Estimates for ideal, clean interfaces

{"compound": "hexagonal molybdenum mononitride (10-10)/cubic LaPd3(100) interface", "method": "estimated r2SCAN+rVV10", "work of separation [J/m2]": 3.01}
{"compound": "I4/mmm In(001) on Pnma NaMgF3(010)", "method": "estimated r2SCAN+rVV10", "remark": "this method failed a lab check: work of separation", "work of separation [J/m2]": 0.29}
{"compound": "trigonal Ni2In3(10-10)/monoclinic manganese phosphorus trisulfide (001) interface", "method": "estimated r2SCAN+rVV10", "remark": "this method failed a lab check: work of separation", "work of separation [J/m2]": 0.65}
{"compound": "Fm-3m Ni(110) on F-43m BeTe(110)", "method": "estimated r2SCAN+rVV10", "remark": "this method failed a lab check: work of separation", "work of separation [J/m2]": 1.87}
{"compound": "hexagonal holmium(10-10)/CrB-type tantalum monoboride (001) interface", "method": "estimated r2SCAN+rVV10", "work of separation [J/m2]": 3.53}
{"compound": "cubic iron rhodium (110)/orthorhombic Ta5B6(111) interface", "method": "estimated r2SCAN+rVV10", "work of separation [J/m2]": 4.18}
{"compound": "Fm-3m Al(100) on I-4m2 KGa3(112)", "method": "estimated r2SCAN+rVV10", "remark": "this method failed a lab check: work of separation", "work of separation [J/m2]": 1.4}
{"compound": "P63/mmc Mo2GaC(0001) on P63/mmc Ru(10-10)", "method": "estimated r2SCAN+rVV10", "work of separation [J/m2]": 5.85}
{"compound": "P4/nmm Ba2OTe(001) on P42/nmc ZrO2(001)", "method": "estimated r2SCAN+rVV10", "work of separation [J/m2]": 0.67}
{"compound": "AlB2-type yttrium disilicide (11-20)/rhombohedral bismuth(0001) interface", "method": "estimated r2SCAN+rVV10", "work of separation [J/m2]": 0.65}
{"compound": "cubic barium stannate (100)/trigonal actinium oxide (0001) interface", "method": "estimated r2SCAN+rVV10", "work of separation [J/m2]": 2}
{"compound": "Y(0001) on KBr(001) (rock salt structure)", "method": "estimated r2SCAN+rVV10", "remark": "this method failed a lab check: a work of adhesion's change between two substrates", "work of separation [J/m2]": 0.44}